Estimates for ideal, clean interfaces

[ML-estimated r2SCAN+rVV10] ZrC(100) [Fm-3m]/TiSi2(010) [Fddd] interface: work of separation = 2.26 J/m²
[ML-estimated r2SCAN+rVV10] MnF2(100) [P4_2/mnm]/CdF2(110) [Fm-3m] interface: work of separation = 0.69 J/m²
[ML-estimated r2SCAN+rVV10] Imm2 Cu2SnTe3(010) on P63/mmc Mg(0001): work of separation = 0.84 J/m²
[ML-estimated r2SCAN+rVV10] Pm-3m LaCd(110) on P4/nmm PbClF(001) (remark: this method failed a lab check: work of separation): work of separation = 1.06 J/m²
[ML-estimated r2SCAN+rVV10] Nb2Se3(10-1) [P2_1/m]/Hf5Al3N(10-10) [P6_3/mcm] interface: work of separation = 1.43 J/m²
[ML-estimated r2SCAN+rVV10] Y(0001) on MgF2(110) (rutile structure) (remark: this method failed a lab check: a work of adhesion's change between two substrates): work of separation = 0.96 J/m²
[ML-estimated r2SCAN+rVV10] Pm-3m Ti3AlN(110) on Im-3m K(100): work of separation = 0.79 J/m²
[ML-estimated r2SCAN+rVV10] MgAg(110) [Pm-3m]/Co(10-10) [P6_3/mmc] interface: work of separation = 2.66 J/m²
[ML-estimated r2SCAN+rVV10] Co(10-11) [P6_3/mmc]/YGe3(010) [Cmcm] interface: work of separation = 3.73 J/m²
[ML-estimated r2SCAN+rVV10] ZrB12(110) [Fm-3m]/Ru2Si(100) [Pnma] interface: work of separation = 4.9 J/m²
[ML-estimated r2SCAN+rVV10] Al2Ge2O7(100) [C2/c]/LaBO3(101) [Pnma] interface: work of separation = 0.76 J/m²
[ML-estimated r2SCAN+rVV10] PrOBr(001) [P4/nmm]/CaTe(100) [Fm-3m] interface: work of separation = 0.22 J/m²